Approximate values: calculated results with some random noise added.

We consider antisite Ga on the As sublattice neighboring a vacancy on the As sublattice (Ga_{As}–V_{As}) in cubic GaAs (remark: Ga_As–v_As can rearrange into a lower defect; v_As can rearrange into a lower defect), for which the approximate DFT-HSE06 association energy (> 0 is attractive) for neutral pair from neutral constituents is about 1.08 eV.
Approximate DFT-HSE06 predicts the association energy (> 0 is attractive) for neutral pair from neutral constituents for O on N's site next to interstitial N in wurtzite GaN (P63mc) to be about 1.65 eV.
Within approximate DFT-HSE06, the association energy (> 0 is attractive) for neutral pair from neutral constituents for C at the As position neighboring In at the Ga position (C_{As}–In_{Ga}) in zinc-blende GaAs comes to 0.15 eV.
At the approximate DFT-HSE06 level, the association energy (> 0 is attractive) for neutral pair from neutral constituents for antisite C on the Si sublattice neighboring Ti at the Si position (C_{Si}–Ti_{Si}) in 4H-SiC is -0.15 eV.
[approximate DFT-HSE06] The association energy (> 0 is attractive) for neutral pair from neutral constituents for Be at the Ga position neighboring the F interstitial (Be_{Ga}–Fᵢ) in wurtzite GaN (P6₃mc) (remark: Be_Ga–F_i can rearrange into a lower defect; F_i can rearrange into a lower defect) is 2.42 eV.
Q: What is the approximate DFT-HSE06 association energy (> 0 is attractive) for neutral pair from neutral constituents for a vacancy of Cu next to a vacancy of Cu in Cu2O (Pn-3m) (remark: the host may rearrange around v_Cu(0))? A: -0.05 eV.
For the association energy (> 0 is attractive) for neutral pair from neutral constituents for Li on Zn's site next to Sn on Zn's site in wurtzite ZnO (P63mc) (remark: a level of Li_Zn(0) may be missing; Li_Zn probably holds its hole too weakly here), the approximate DFT-HSE06 value is 3.0 eV.
If approximate DFT-HSE06 is used for In at the Hf position neighboring Mg at the Hf position (In_{Hf}–Mg_{Hf}) in monoclinic HfO₂ (P2₁/c) (remark: the host may rearrange around In_Hf–Mg_Hf(0)), the resulting association energy (> 0 is attractive) for neutral pair from neutral constituents is about 1.06 eV.
The approximate DFT-HSE06 data give the association energy (> 0 is attractive) for neutral pair from neutral constituents for Ca at the Y position neighboring F at the O position (Ca_{Y}–F_{O}) in C-type Y₂O₃ as about 5.27 eV.
[approximate DFT-HSE06] The association energy (> 0 is attractive) for neutral pair from neutral constituents for N at the O position neighboring Na at the Sn position (N_{O}–Na_{Sn}) in romarchite (SnO) is about -0.69 eV.
Approximate DFT-HSE06 | Nb at the W position neighboring O at the Se position (Nb_{W}–O_{Se}) in 2H-WSe₂ | association energy (> 0 is attractive) for neutral pair from neutral constituents | 0.53 eV
Result for Sn at the Zn position neighboring a vacancy on the Zn sublattice (Sn_{Zn}–V_{Zn}) in B4 ZnO, approximate DFT-HSE06 level, association energy (> 0 is attractive) for neutral pair from neutral constituents: 5.13 eV.
Based on approximate DFT-HSE06, the association energy (> 0 is attractive) for neutral pair from neutral constituents for a vacancy of Hf next to interstitial H in monoclinic HfO2 (P21/c) (remark: the host may rearrange around v_Hf–H_i(0); the host may rearrange around v_Hf(0)) is estimated at 5.50 eV.
Approximate DFT-HSE06 predicts the association energy (> 0 is attractive) for neutral pair from neutral constituents for a vacancy on the Be sublattice neighboring a vacancy on the Be sublattice (V_{Be}–V_{Be}) in wurtzite BeO (remark: v_Be–v_Be can rearrange into a lower defect) to be about 0.47 eV.
Within approximate DFT-HSE06, the association energy (> 0 is attractive) for neutral pair from neutral constituents for F on O's site next to N on O's site in monoclinic ZrO2 (P21/c) comes to 4.1 eV.
According to approximate DFT-HSE06, the association energy (> 0 is attractive) for neutral pair from neutral constituents for a vacancy on the O sublattice neighboring a vacancy on the O sublattice (V_{O}–V_{O}) in beta-Ga₂O₃ equals 0.47 eV.
Q: What is the approximate DFT-HSE06 association energy (> 0 is attractive) for neutral pair from neutral constituents for Mg at the Hf position neighboring Zr at the Hf position (Mg_{Hf}–Zr_{Hf}) in HfO₂ (Pca2₁) (remark: the host may rearrange around Mg_Hf(0))? A: 0.90 eV.
